Values estimated by a neural network:

| Formula | Space group | Functional | Remark | Highest phonon wavenumber at q = 0 (without LO–TO splitting) [1/cm] |
|---|---|---|---|---|
| K$_6$SrCdSe$_2$O$_{11}$ | P$\bar{1}$ | ML-r2SCAN | without LO-TO splitting | 754 |
| GdGaO$_3$ | R$\bar{3}$c | ML-r2SCANh | without LO-TO splitting | 714 |